# Values estimated by a neural network for materials that may not exist (not simulated directly)

When orthorhombic CuNi₆RhH₁₀ (#65) is calculated with ML-r²SCAN, the maximum on-site magnetic moment is 0.5 Bohr magnetons.
When orthorhombic TlNa₆O₈(NO₃) (#42) is calculated with ML-r²SCAN, the estimated band gap including spin-orbit coupling is 1.2 eV.